Machine-learning estimates, not calculations

α-quartz SiO2 in P3221, Re on Si's site next to a vacancy of O by ML-hybrid DFT (HSE06) (remark: shallow levels aren't counted) -> transition level above valence band (-1/-2) 7.74 eV